tetragonal Mg2Gd2CaSi3O12 (I41/acd) by ML-DFT (r2SCAN) -> high-frequency dielectric constant ε∞ (r2SCAN) 3.36
tetragonal W2Pd3Ta4Ca3Li6(107) slab (I4/mmm) by ML-DFT (r2SCAN) -> surface formation energy 1.04 J m⁻²
amorphous Al70Si30 oxynitride with 17% N by an ML model of a learned potential -> mass density 2.82 g/cm3
amorphous Co54Sc21Zr25 by ML-DFT (r2SCAN) (remark: a learned potential made the glass; the modulus is about 15% above a fully relaxed glass's) -> E-modulus 91 GPa